Machine-learning estimates, not calculations

compound	system	theory	diffusion barrier [eV]
4H-SiC	Lu_Si–V_Si complex with charge -1	estimated r2SCAN	4.34